Machine-learning estimates for possibly hypothetical materials (not first-principles results)

compound & symmetry & case & functional & remark & result \\
\hline
Li$_3$PaPu$_2$S$_6$ & C2/m & - & ML-r²SCAN+rVV10 & - & degree of transport spin polarisation 100 % \\
YCsSe$_2$ & I$\bar{4}$2d & Zr$_\text{Y}$ defect & ML-HSE06 & further charges may be stable & charge-state transition level (-1/0) under the CBM 0.2 eV \\
HfZr$_{24}$Sn$_3$B$_4$Ru & Pbam & - & ML-r2SCAN & - & v$_m$ 3.1 km s⁻¹ \\
BiCu4O4 & P4/mmm & - & ML-r²SCAN+rVV10 & - & reflectance at a wavelength of 550 nm 23 % \\
Co$_4$RhIr & C2/m & - & ML-r2SCAN & - & DOS spin polarization at E$_F$ -59 % \\
RbGa6Si2F27 & P63/mmc & - & ML-r2SCAN & - & atomization energy per atom 4.5 eV per atom \\
La$_7$Y$_7$Te$_7$MoO$_{45}$ & P$\bar{1}$ & - & ML-r²SCAN shifted to the HSE06 gap & - & estimated absorption onset relative to the band gap 0.25 eV \\
ZnZr$_2$Co$_3$ & P4/mmm & - & ML-r2SCAN & - & d ln M/d ln V 1.8 \\